Estimated by a model fitted to DFT

{"formula": "hexagonal Ti3AlC2(0001)/orthorhombic ScSi(010)", "xc": "ML-predicted r2SCAN+rVV10", "interfacial work of separation [J/m2]": 2.73}
{"formula": "hexagonal Ti3AlC2(0001)/cubic SrSe(100)", "xc": "ML-predicted r2SCAN+rVV10", "remark": "this method failed a lab check: work of separation", "interfacial work of separation [J/m2]": 1.26}
{"formula": "P4/mmm MnPt(110) on I4/mmm Bi2O2Se(101)", "xc": "ML-predicted r2SCAN+rVV10", "remark": "this method failed a lab check: work of separation", "interfacial work of separation [J/m2]": 1.44}
{"formula": "R-3m CdCl2(0001) on F-43m YPtSb(110)", "xc": "ML-predicted r2SCAN+rVV10", "interfacial work of separation [J/m2]": 0.45}
{"formula": "hexagonal CuS(0001)/tetragonal TiGa3(101)", "xc": "ML-predicted r2SCAN+rVV10", "interfacial work of separation [J/m2]": 1.86}
{"formula": "hexagonal Dy(10-10)/hexagonal Mg(0001)", "xc": "ML-predicted r2SCAN+rVV10", "interfacial work of separation [J/m2]": 1.53}
{"formula": "P63/mmc Re(0001) on Cmme Pb2OClF(010)", "xc": "ML-predicted r2SCAN+rVV10", "remark": "this method failed a lab check: work of separation", "interfacial work of separation [J/m2]": 0.69}
{"formula": "I41/amd Mo2N(001) on P42/mnm CrO2(110)", "xc": "ML-predicted r2SCAN+rVV10", "interfacial work of separation [J/m2]": 2.53}
{"formula": "Pm-3m PrB6(111) on P4/mbm KAlF4(102)", "xc": "ML-predicted r2SCAN+rVV10", "remark": "this method failed a lab check: work of separation", "interfacial work of separation [J/m2]": 0.36}
{"formula": "tetragonal TiAl3(001)/trigonal AgScSe2(10-12)", "xc": "ML-predicted r2SCAN+rVV10", "remark": "this method failed a lab check: work of separation", "interfacial work of separation [J/m2]": 1.81}
{"formula": "Cmcm Zr3AlN(001) on I41/a BaMoO4(101)", "xc": "ML-predicted r2SCAN+rVV10", "remark": "this method failed a lab check: work of separation", "interfacial work of separation [J/m2]": 1.35}
{"formula": "trigonal SrMg2As2(0001)/orthorhombic Sr3As4(010)", "xc": "ML-predicted r2SCAN+rVV10", "interfacial work of separation [J/m2]": 0.67}
{"formula": "Re(0001) deposited on Bi2O3(010)", "xc": "ML-predicted r2SCAN+rVV10", "remark": "this method failed a lab check: a work of adhesion's change between two substrates", "interfacial work of separation [J/m2]": 1.31}
{"formula": "P63/mmc Mg(10-10) on Fm-3m ZrB12(100)", "xc": "ML-predicted r2SCAN+rVV10", "interfacial work of separation [J/m2]": 2.7}
{"formula": "Fm-3m Ca(110) on P4/mmm MnPd(001)", "xc": "ML-predicted r2SCAN+rVV10", "interfacial work of separation [J/m2]": 2.4}
{"formula": "monoclinic NdSe2(100)/cubic LiBr(100)", "xc": "ML-predicted r2SCAN+rVV10", "interfacial work of separation [J/m2]": 0.37}
{"formula": "Pnma Cr3C(010) on I4/mcm V5Si3(101)", "xc": "ML-predicted r2SCAN+rVV10", "interfacial work of separation [J/m2]": 5.66}
{"formula": "Fm-3m SrF2(110) on P-4m2 Si3Ge(110) [diamond structure (100)]", "xc": "ML-predicted r2SCAN+rVV10", "interfacial work of separation [J/m2]": 0.72}
{"formula": "cubic HfRu(110)/cubic LiGa(111)", "xc": "ML-predicted r2SCAN+rVV10", "interfacial work of separation [J/m2]": 2.18}
{"formula": "tetragonal TiAl(101)/tetragonal SeO2(100)", "xc": "ML-predicted r2SCAN+rVV10", "remark": "this method failed a lab check: work of separation", "interfacial work of separation [J/m2]": 2.9}
{"formula": "orthorhombic CaAg(111)/cubic Ar(100)", "xc": "ML-predicted r2SCAN+rVV10", "remark": "this method failed a lab check: work of separation", "interfacial work of separation [J/m2]": 0.13}
{"formula": "Pmmn Cu3Al(100) on I4/mcm Fe2B(101)", "xc": "ML-predicted r2SCAN+rVV10", "interfacial work of separation [J/m2]": 3.17}
{"formula": "P-3m1 Ta2C(0001) on R-3m KPrS2(0001)", "xc": "ML-predicted r2SCAN+rVV10", "remark": "this method failed a lab check: work of separation", "interfacial work of separation [J/m2]": 0.46}
{"formula": "hexagonal LaGa2(10-12)/hexagonal TaGe2(0001)", "xc": "ML-predicted r2SCAN+rVV10", "interfacial work of separation [J/m2]": 2.4}
{"formula": "hexagonal Ru(0001)/cubic Co2MnSn(100)", "xc": "ML-predicted r2SCAN+rVV10", "interfacial work of separation [J/m2]": 4.66}
{"formula": "rhombohedral MgAl2Se4(0001)/monoclinic GeS2(001)", "xc": "ML-predicted r2SCAN+rVV10", "interfacial work of separation [J/m2]": 0.19}
{"formula": "hexagonal C(0001)/cubic Au(100)", "xc": "ML-predicted r2SCAN+rVV10", "interfacial work of separation [J/m2]": 0.48}
{"formula": "Cd(0001) deposited on NbB(010)", "xc": "ML-predicted r2SCAN+rVV10", "remark": "this method has passed no lab check, and failed one on pairs that react", "interfacial work of separation [J/m2]": 2.62}
{"formula": "cubic ThO2(111)/orthorhombic OsAs2(010)", "xc": "ML-predicted r2SCAN+rVV10", "interfacial work of separation [J/m2]": 0.64}
{"formula": "orthorhombic SrRuO3(010)/monoclinic NbSb2(001)", "xc": "ML-predicted r2SCAN+rVV10", "interfacial work of separation [J/m2]": 3.52}
{"formula": "cubic HfMo2(110)/cubic Xe(111)", "xc": "ML-predicted r2SCAN+rVV10", "remark": "this method failed a lab check: work of separation", "interfacial work of separation [J/m2]": 0.36}
{"formula": "tetragonal Cu2ZnSnS4(001)/tetragonal BaMoO4(001)", "xc": "ML-predicted r2SCAN+rVV10", "interfacial work of separation [J/m2]": 0.82}